Surrogate-model predictions

estimated HSE06 run on wurtzite GaN, interstitial Ga next to interstitial Ni finished: binding energy for Ga_i(+1) + Ni_i(0) + 2 e⁻ → Ga_i–Ni_i(-1) = 0.82 eV
ML-HSE06 run on monoclinic ZrO2, single Be interstitial and a single Cl interstitial on neighbouring sites finished: binding energy with the Fermi level at mid-gap = 0.33 eV
ML-predicted HSE06 run on beta-SiC, As on C's site next to Ti on Si's site finished: energy released by the reaction As_C(+1) + Ti_Si(0) → As_C–Ti_Si(+1) = 0.37 eV
estimated HSE06 run on monoclinic HfO2, Be_Hf-Lu_Hf pair finished: E_B (neutral) = 1.33 eV